Estimates for ideal, clean interfaces

Compound  Method  Remark  Work of separation [J m⁻²]
tetragonal AuI (001)/cubic CaSe (100)  ML-predicted r2SCAN+rVV10  -  0.26
cubic ZrRu (110)/cubic HfN (100)  ML-predicted r2SCAN+rVV10  -  3.19
CsCl-type TmTl (111)/trigonal IrGe4 (0001)  ML-predicted r2SCAN+rVV10  -  2.68
CuZn(110) on MgSiN2(100) (β-NaFeO2 structure)  ML-predicted r2SCAN+rVV10  this method failed its lab check  1.64
Ca(111) on Ta2B(101) (CuAl2 structure)  ML-predicted r2SCAN+rVV10  this method has passed no lab check, and failed one on pairs that react  2.3
cubic BN (100)/ferroelectric orthorhombic HfO2 (100)  ML-predicted r2SCAN+rVV10  -  4.95
P63/mmc Ru(0001) on P63/mmc Ti2GaC(0001)  ML-predicted r2SCAN+rVV10  -  5.63
tetragonal HfH2 (101)/hexagonal ZnO (10-10)  ML-predicted r2SCAN+rVV10  this method failed a lab check: work of separation  2.07